ML estimates for materials that may not exist:

ML-r2SCAN+rVV10 run on silicon hafnium zinc oxide glass (Hf/(Si+Hf+Zn) = 0.32, Zn/(Si+Hf+Zn) = 0.28) (remark: a learned potential made the glass) finished: ΔE_form = -2.92 eV/atom
ML-r2SCAN+rVV10 run on silicon magnesium boron oxide glass (Mg/(Si+Mg+B) = 0.42, B/(Si+Mg+B) = 0.08) (remark: a learned potential made the glass) finished: ΔE_form = -2.95 eV/atom
ML-r²SCAN run on Ni-B-Cu-Al glass (34 at.% B, 16 at.% Cu and 4 at.% Al, balance Ni) (remark: a learned potential made the glass) finished: ΔE_form = -0.12 eV/atom
ML-r2SCAN+rVV10 run on aluminum hafnium lanthanum oxide glass (Hf/(Al+Hf+La) = 0.22, La/(Al+Hf+La) = 0.11) (remark: a learned potential made the glass) finished: ΔE_form = -3.42 eV/atom
ML-r2SCAN+rVV10 run on Ga-Te-As glass (27 at.% Te and 19 at.% As, balance Ga) (remark: a learned potential made the glass) finished: ΔE_form = -0.15 eV/atom
ML-r2SCAN+rVV10 run on zinc tin aluminum indium oxide glass (Sn/(Zn+Sn+Al+In) = 0.28, Al/(Zn+Sn+Al+In) = 0.2, In/(Zn+Sn+Al+In) = 0.11) (remark: a learned potential made the glass) finished: ΔE_form = -1.99 eV/atom
ML-r2SCAN+rVV10 run on hafnium scandium lanthanum oxide glass (Sc/(Hf+Sc+La) = 0.33, La/(Hf+Sc+La) = 0.21) (remark: a learned potential made the glass) finished: ΔE_form = -3.77 eV/atom
ML-r2SCAN+rVV10 run on silicon aluminum magnesium oxide glass (Si0.78Al0.15Mg0.07O1.855) (remark: a learned potential made the glass) finished: ΔE_form = -2.99 eV/atom
ML-r2SCAN+rVV10 run on amorphous Bi60Ba26Zr14 oxynitride with 22% N (remark: a learned potential made the glass) finished: ΔE_form = -1.79 eV/atom
ML-r2SCAN+rVV10 run on hafnium tantalum lanthanum oxide glass (Hf0.85Ta0.08La0.07O2.005) (remark: a learned potential made the glass) finished: ΔE_form = -3.70 eV/atom
ML-r2SCAN+rVV10 run on Co-H-Ta glass (34 at.% H and 30 at.% Ta, balance Co, density 2.489 g/cm³) (remark: a learned potential made the glass) finished: ΔE_form = 0.10 eV/atom
ML-r²SCAN run on Co-P glass (8 at.% P, balance Co) (remark: a learned potential made the glass) finished: ΔE_form = 0.03 eV/atom
ML-r2SCAN+rVV10 run on AlLaHfON glass (31.7 at.% Al, 6.8 at.% La, 4.3 at.% Hf, 38.9 at.% O and 18.3 at.% N) (remark: a learned potential made the glass) finished: ΔE_form = -2.70 eV/atom
ML-r²SCAN run on Co-Si-Mg glass (20 at.% Si and 16 at.% Mg, balance Co) (remark: a learned potential made the glass) finished: ΔE_form = -0.09 eV/atom
ML-r2SCAN+rVV10 run on YBAlON glass (25.8 at.% Y, 14.8 at.% B, 1.7 at.% Al, 46.2 at.% O and 11.5 at.% N) (remark: a learned potential made the glass) finished: ΔE_form = -3.04 eV/atom
ML-r2SCAN+rVV10 run on amorphous Zn52Ag25In23 oxide (remark: a learned potential made the glass) finished: ΔE_form = -1.36 eV/atom